Estimated by a model fitted to DFT

fluorite CaF2, N_F substitutional defect paired with Sb occupying one Ca site at nearest-neighbour distance
functional: surrogate HSE06
remark: shallow levels aren't counted
ε(-1/-3) referenced to the valence band edge: 7.86 eV

cubic BN, F on N's site next to S on N's site
functional: ML-estimated HSE06
remark: shallow levels aren't counted
transition level above valence band (+3/+2): 2.49 eV

α-quartz SiO2 (P3221), C_O substitutional defect directly beside an extra O atom between lattice sites
functional: ML-HSE06
remark: shallow levels aren't counted
location of ε(-2/-4) above the valence band edge: 7.21 eV

diamond cubic Si, complex of interstitial Fe and interstitial O
functional: ML-estimated HSE06
remark: shallow levels aren't counted
ε(+1/0) − E_V: 0.75 eV

alpha-quartz GeO2 (P3121), P on O's site next to Y on Ge's site
functional: estimated HSE06
remark: shallow levels aren't counted
ε(+2/0) above the valence band maximum: 2.77 eV

monoclinic ZrO2, single In atom replacing Zr and Cl occupying one O site on neighbouring sites
functional: ML-estimated HSE06
remark: shallow levels aren't counted
transition level above valence band (-1/-2): 4.99 eV

3C-SiC (F-43m), Mn on the C site paired with an O_Si substitution
functional: ML-HSE06
remark: shallow levels aren't counted
+1/0 charge-state transition energy above the VBM: 1.37 eV

In0.5Ga0.5As, with In and Ga in alternate (001) planes (the real alloy is mostly random), C_As-Mn_Ga complex
functional: ML-predicted HSE06
remark: shallow levels aren't counted
(-1/-2) level measured from the valence band maximum: 0.53 eV